Output of a DFT surrogate for materials that may not exist.

SrCdH<sub>4</sub>(2 1 0) (space group Pnma) | ML-r2SCAN meta-GGA | ionization energy: 5.7 eV
Ca<sub>10</sub>Sb<sub>2</sub>S<sub>7</sub>(3 1 -5) (space group C2/m) | ML-r2SCAN meta-GGA | ionization energy: 3.5 eV